Rough figures, taken from calculations and perturbed at random.

Within the approximate r2SCAN+rVV10 with HSE06 band edges approximation, the band offset CBM(Sr$_{2}$Si) − CBM(YN) for Pnma Sr2Si(100) on Fm-3m YN(100) takes the value 1.18 eV.
The approximate PBE0 prediction for the trap level E$_{t}$ − E$_{v}$ (+3/+2) of a defect pair of a hafnium-for-aluminum substitution and a nitrogen-for-oxygen substitution (Hf$_{Al}$–N$_{O}$) in θ-aluminum(III) oxide (C2/m, No. 12) (remark: the host may rearrange around Hf_Al–N_O(+3)) is about 0.66 eV.
Q: What is the approximate r2SCAN (VASP, relaxed) change in n-type Schottky barrier height for wide model 1 of the a-Ti$_{0.50}$Si$_{0.50}$/Si interface with In_Si in plane 3 (site 1, 4 Si in the first shell)? A: about 0.24 eV.
The entry for a defect pair of a silver-for-zinc substitution and a tin-for-zinc substitution (Ag$_{Zn}$–Sn$_{Zn}$) in B4 zinc monoxide records the approximate PBE0 trap level E$_{t}$ − E$_{v}$ (+2/+1) as about 0.91 eV.
In the approximate HSE06 with spin–orbit coupling description of In$_{0.125}$Al$_{0.25}$Ga$_{0.625}$Sb/AlSb, (001) orientation, at the in-plane lattice constant of InP$_{0.5625}$Sb$_{0.4375}$, the band offset VBM(In$_{0.125}$Al$_{0.25}$Ga$_{0.625}$Sb) − VBM(AlSb) is about 0.13 eV.
Property: metastable trap depth E$_{c}$ − E$_{t}$ (+1/0); system: a defect pair of a hafnium-for-zirconium substitution and interstitial hydrogen (Hf$_{Zr}$–H$_{i}$) in m-zirconium(IV) oxide; approximate HSE06 value: -0.14 eV.
Within the approximate r²SCAN approximation, the band offset CBM(Al$_{0.25}$Ga$_{0.75}$As) − CBM(GaAs) for the interface of Al0.25Ga0.75As on GaAs(001) takes the value about 0.29 eV.
For the Schottky barrier to the conduction band for YN(100) (Fm-3m) covered by TiN(100) (Fm-3m) (remark: this method failed a lab check: a barrier's change between two metals on one substrate), the approximate r2SCAN+rVV10 with HSE06 band edges value is -0.26 eV.
We consider a defect pair of a fluorine-for-oxygen substitution and a hafnium-for-aluminum substitution (F$_{O}$–Hf$_{Al}$) in θ-aluminum(III) oxide (C2/m, No. 12), for which the approximate HSE06 trap depth E$_{c}$ − E$_{t}$ (+2/0) is 1.47 eV.
Note that the approximate HSE06 pairing energy (energy released on pairing) for neutral pair from neutral constituents for a defect pair of antisite gallium on the antimony sublattice and antisite gallium on the antimony sublattice (Ga$_{Sb}$–Ga$_{Sb}$) in cubic gallium(III) antimonide (remark: Ga_Sb(0) may not be converged) is about -0.52 eV.
Checked the approximate r²SCAN minimum energy found with respect to the nearest pair for charge 0 and defect–defect distance 3.92 Å for a defect pair of a carbon-for-oxygen substitution and a tungsten-for-hafnium substitution (C$_{O}$–W$_{Hf}$) in baddeleyite-type hafnium(IV) oxide (remark: C_O–W_Hf can rearrange into a lower defect) and got about 3.17 eV.
Question: For the Ta(I) alloy at 650 K, what is the ΔE$_{seg}$ (deepest site) in approximate r²SCAN? Answer: -0.7 eV.
As for the C-on-As substitutional defect at the interface of In$_{0.5}$Al$_{0.5}$As on (001)-oriented In$_{0.5}$Ga$_{0.5}$As (1.44×10¹⁴ per cm²), the E$_{rel}$ (As site, In$_{0.5}$Al$_{0.5}$As interior, main interface site = 0) with approximate r²SCAN comes out at 0.0 eV.
Within the approximate r²SCAN approximation, the vacancy formation energy for diffusion of rhodium-site copper via rhodium vacancies in fcc elemental rhodium takes the value 1.87 eV.
Checked the approximate HSE06 pairing energy (energy released on pairing) for neutral pair from neutral constituents for a defect pair of an indium-for-gallium substitution and a zinc-for-gallium substitution (In$_{Ga}$–Zn$_{Ga}$) in zinc-blende gallium monoarsenide and got about 0.44 eV.
Approximate r²SCAN predicts the minimum energy found with respect to the nearest pair for charge -2 and defect–defect distance 4.63 Å for a defect pair of a carbon-for-oxygen substitution and a titanium-for-zirconium substitution (C$_{O}$–Ti$_{Zr}$) in m-zirconium(IV) oxide to be 0.50 eV.
Checked the approximate HSE06 pairing energy (energy released on pairing) for neutral pair from neutral constituents for a defect pair of a tin substitutional and interstitial lithium (Sn$_{Ge}$–Li$_{i}$) in alpha-germanium and got 0.51 eV.
According to approximate r²SCAN, the trap level E$_{t}$ − E$_{v}$ (+1/0) for an oxygen vacancy (V$_{O}$) in rock-salt magnesium monoxide equals 3.3 eV.
